Estimates, from a fitted model

# ML-estimated enthalpy of formation ΔH_f [eV per atom]; ML-estimated heat conductivity [W/(m K)]
K2PdBr1.36I2.64: -1.19 0.86
NaInH₂CO₅: -1.62 1.81
CaO₆: -0.84 1.99
Br₂Te: -0.32 0.97
Ru₂Cd₆Na₄Se₃O₁₈: -1.39 1.71
CeTlCa4: -0.26 0.97
MgCs₂I₄: -1.61 0.433
AuAs₂: -0.02 15.0
KFe2F7: -2.69 2.95
MnZnF₆: -2.57 2.85
monoclinic TiSc₈ (C2/m, no. 12): -0.12 8.7
BaSn2.61In0.39: -0.52 6.8
Yb₃Au₄: -0.82 18.7
CsSe₂: -0.80 0.57
Cl0.12I1.88O5: -0.23 1.25
orthorhombic Ir₂Li₂O₄ (Pbam, no. 55): -1.29 9.6
NbAl₁.₅Cu₀.₅: -0.46 31.2
Ru₀.₈₄Ir₀.₁₆O₂: -1.05 26.2
In₂SiO₅: -2.38 6.0
Fe₃HO₅: -1.57 7.9
SrMgC₂O₆: -2.43 3.14
Ho₂BH₉: -0.46 3.45
InCsSiO4: -2.50 2.12
MoSr₉Cl₁₂O₆: -2.82 1.27